Estimates, from a fitted model

Each compound, then its ML-estimated E_g [eV]
Mg0.69Mn0.31GeN2, 3.14
monoclinic Sn₂H₁₈C₆S (C2/c), 4.21
KSe₂, 1.62
orthorhombic Sn₀.₀₄Ge₀.₉₆As₂ (Pbam), 1.04
Cu0.56Zn0.44O, 1.90
GaHS2, 3.92
orthorhombic BaCdGeSe₄ (Ama2), 2.57
K₅HfAs₃, 1.09
Na3ClO5, 6.11
Cs₂Cd₀.₅Hg₀.₅Sn₃Se₈, 1.93
Sr₃PS₇, 2.91
In0.1Al0.9P, 2.46
Cs₃Re₂Cl₉.₈Br₀.₂O, 1.07
Ge(RuO₃)₂, 0.63
Mg₃Zn₂(InS₄)₂, 3.36
SmZnGaS4, 2.93
Ca₀.₂Mg₀.₈Ta₂O₆, 4.31
Na₂ZnIn₂O₅, 3.54
Ge₀.₅Se₀.₅Te, 0.79
NaZn₄Ga₅Se₁₂, 2.45
BaBiSeO, 1.07
Ir₀.₅₈Rh₀.₃₃₈₄Mn₀.₀₂₁₆Se₂, 0.59
CoAs₆P₂Ir₂O₂₄, 2.83
Cs3Bi1.16Sb0.84Br9, 2.40